Approximate values: calculated results with some random noise added.

The approximate r2SCAN+rVV10 with HSE06 band edges functional places the hole barrier from the lower sheet into the upper for Mo0.5W0.5S2 on HfS2 (remark: this method failed a lab check: barrier for holes) at about -1.1 eV.
With the approximate r2SCAN+rVV10 with HSE06 band edges functional, the hole barrier from the lower sheet into the upper for the molybdenum ditelluride/tin selenide vdW heterojunction (remark: this method failed a lab check: barrier for holes) works out to about -0.1 eV.
Approximate r2SCAN+rVV10 with HSE06 band edges puts the hole barrier from the lower sheet into the upper for the zirconium nitride iodide/molybdenum diselenide vdW heterojunction (remark: this method failed a lab check: barrier for holes) at -0.38 eV.
In the approximate r2SCAN+rVV10 with HSE06 band edges description of the bismuth tellurobromide/zirconium disulfide vdW heterojunction (remark: this method failed a lab check: barrier for holes), the hole barrier from the lower sheet into the upper is -0.16 eV.
Method: approximate r2SCAN+rVV10 with HSE06 band edges; property: hole barrier from the lower sheet into the upper; structure: the platinum ditelluride/molybdenum disulfide vdW heterojunction (remark: this method failed a lab check: barrier for holes); value: -1.19 eV.
Q: What is the approximate r2SCAN+rVV10 with HSE06 band edges hole barrier from the lower sheet into the upper for ZnPS3 on PtSSe (remark: this method failed a lab check: barrier for holes)? A: about 0.88 eV.
This section concerns the zirconium nitride bromide/bismuth telluride vdW heterojunction (remark: this method failed a lab check: barrier for holes), whose hole barrier from the lower sheet into the upper in approximate r2SCAN+rVV10 with HSE06 band edges is 1.33 eV.
The hole barrier from the lower sheet into the upper that approximate r2SCAN+rVV10 with HSE06 band edges assigns to Bi2Se3 on GeSe (remark: unreliable, as it has next to no gap; this method failed a lab check: barrier for holes) is 1.20 eV.
For reference, the approximate r2SCAN+rVV10 with HSE06 band edges hole barrier from the lower sheet into the upper for the lanthanum oxychloride/arsenene vdW heterojunction (remark: this method failed a lab check: barrier for holes) is about 2.62 eV.
[approximate r2SCAN+rVV10 with HSE06 band edges] The hole barrier from the lower sheet into the upper for the BiClTe/phosphorene vdW heterojunction (remark: this method failed a lab check: barrier for holes) is 0.95 eV.
Q: What is the approximate r2SCAN+rVV10 with HSE06 band edges hole barrier from the lower sheet into the upper for the lead(II) oxide/In2Se3-tet vdW heterojunction (remark: this method failed a lab check: barrier for holes)? A: 0.0 eV.
The short answer is that the approximate r2SCAN+rVV10 with HSE06 band edges hole barrier from the lower sheet into the upper for the lead iodide/antimony triiodide vdW heterojunction (remark: this method failed a lab check: barrier for holes) is about -0.06 eV.
Result for the Sb2Te2Se/platinum diselenide vdW heterojunction (remark: this method failed a lab check: barrier for holes), approximate r2SCAN+rVV10 with HSE06 band edges level, hole barrier from the lower sheet into the upper: about -0.49 eV.
We consider the gallium selenide/PtSeTe vdW heterojunction (remark: this method failed a lab check: barrier for holes), for which the approximate r2SCAN+rVV10 with HSE06 band edges hole barrier from the lower sheet into the upper is 1.2 eV.
The value we adopt for the approximate r2SCAN+rVV10 with HSE06 band edges hole barrier from the lower sheet into the upper of the tungsten ditelluride/zirconium disulfide vdW heterojunction (remark: unreliable, as it has next to no gap; this method failed a lab check: barrier for holes) is -2.11 eV.
Estimated hole barrier from the lower sheet into the upper for the calcium hydroxide/PtTeS vdW heterojunction (remark: unreliable, as it has next to no gap; this method failed a lab check: barrier for holes) (approximate r2SCAN+rVV10 with HSE06 band edges): about -0.19 eV.
We consider the MoSeTe/tin disulfide vdW heterojunction (remark: unreliable, as it has next to no gap; this method failed a lab check: barrier for holes), for which the approximate r2SCAN+rVV10 with HSE06 band edges hole barrier from the lower sheet into the upper is -2.26 eV.
